Estimates for ideal, clean interfaces

When tetragonal Bi2MgO6(100) covered by tetragonal ThSiO4(110) is calculated with ML-predicted r²SCAN+rVV10, the work of separation is 2.13 J/m².